Every entry in this file is a machine-learned estimate of what the listed functional would return, not a calculated or measured result. Some random noise has been added.

For a system consisting of the Pt_Ge substitutional defect as a nearest neighbour of F occupying one Ge site in SiGe, ordered as zinc blende (the real alloy is random) (remark: all defects neutral), the surrogate HSE06 pairwise binding energy is 1.0 eV.
For one S atom in an interstitial position with the Mo interstitial as its nearest neighbour in silicon, the surrogate HSE06 neutral-pair binding energy (positive when the pair is more stable than its separate neutral parts) is 0.7 eV.
The predicted complex binding energy (sum of the two neutral formation energies minus that of the neutral pair) for Zn at a site normally held by Si as a nearest neighbour of substitutional Hf on the Si site in silicon, using surrogate HSE06, is 1.0 eV.
Q: What is the surrogate HSE06 neutral-pair binding energy (positive when the pair is more stable than its separate neutral parts) for Si containing substitutional Bi and a substitutional Ca atom as nearest neighbours? A: 1.85 eV.
The surrogate HSE06 functional places the interstitial-to-cluster binding energy for Hf at an interstitial site added to a single Zn4V defect in silicon (remark: all defects neutral) at about 2.1 eV.
Using surrogate HSE06, we find that the neutral-pair binding energy for Si (Fd-3m) with the O interstitial sitting right next to substitutional Be is 1.14 eV.
Evaluating the pairing energy (isolated neutral defects minus neutral pair, positive if bound) for a single N interstitial immediately neighbouring Ca substituting for Si in SiGe, ordered as zinc blende (the real alloy is random) with surrogate HSE06 gives 1.65 eV.
The value we adopt for the surrogate HSE06 pairwise binding energy of S on the Ge sublattice in the first coordination shell of an empty Ge lattice site in germanium (remark: all defects neutral) is about 2.12 eV.
Checked the surrogate HSE06 binding energy (drop in energy from two distant neutral defects to one neutral pair) for the first-neighbour pair formed by Mo at an interstitial site and an interstitial F atom in Ge and got 1.1 eV.
In the surrogate HSE06 description of the complex formed when the Al interstitial joins the dopant-decorated vacancy Ga4V in Si (Fd-3m), the interstitial detachment energy (cost of moving the added interstitial far from the cluster, all species neutral) is 2.6 eV.
Turning to a single Hf interstitial added to a dopant-vacancy complex of composition As2V in Si (Fd-3m), the surrogate HSE06 trapping energy (energy released when the neutral cluster binds one more neutral interstitial) amounts to 2.8 eV.
With the surrogate HSE06 functional, the interstitial trapping energy for the Mn_i defect added to the vacancy-centred TeV cluster in silicon (remark: all defects neutral) works out to about 3.27 eV.
The value we adopt for the surrogate HSE06 binding energy (separated minus paired, all defects neutral) of the Zr interstitial immediately neighbouring the As-on-Si substitution in SiGe (F-43m) is 0.2 eV.
The surrogate HSE06 result for the complex binding energy (sum of the two neutral formation energies minus that of the neutral pair) of a complex of a single O interstitial and Ti at an interstitial site at nearest-neighbour separation in Si (Fd-3m) is 0.7 eV.
Going by surrogate HSE06, the pair binding energy for the Zr-on-Si substitution as a nearest neighbour of the Pt_Si substitutional defect in Si (Fd-3m) (remark: all defects neutral) should be 1.74 eV.
